Compound & Symmetry & System & Theory & Ionisation energy [eV] \\
\hline
Ga2S3 & Cc & (010) surface, from the bulk band edges & ML-r²SCAN+rVV10 & 6.17 \\
GaP(101̄0) & #186 & from the bulk band edges & ML-r2SCAN & 5.36 \\
SrO₂(111) & #15 & from the bulk band edges & ML-r2SCAN & 4.12 \\
ZnGa2SiO6 & P4/nmm & (112) surface, from the bulk band edges & ML-HSE06 & 8.83 \\
SrBa₂As₂(0001) & #164 & from the bulk band edges & ML-r2SCAN & 2.23 \\
La₃CoO₃N₂(101) & #62 & from the bulk band edges & ML-r2SCAN & 3.25 \\
SrAl₂Sb₂O₇(0001) & #155 & from the bulk band edges & ML-r2SCAN & 5.04 \\
RbScZnS₃(010) & #63 & from the bulk band edges & ML-r²SCAN+rVV10 & 3.06 \\
RbCdGeAs₂(122) & #2 & from the bulk band edges & ML-r2SCAN & 3.84 \\
Na₃Sr₄Ge₂S₃F₉(1̄12) & #2 & from the bulk band edges & ML-r2SCAN & 4.36 \\
RaLu₂Se₄(210) & #62 & from the bulk band edges & ML-r²SCAN+rVV10 & 5.11 \\
NaMgP(101) & #129 & from the bulk band edges & ML-r2SCAN & 3.26 \\
K₄Ta(NO₂)₆(101̄1) & #148 & from the bulk band edges & ML-r2SCAN & 4.98 \\
AgNbO2F2 & P21/c & (110) surface, from the bulk band edges & ML-r2SCAN & 7.14 \\
Ca11PoSe6S4 & Pna21 & (120) surface, from the bulk band edges & ML-HSE06 & 4.65 \\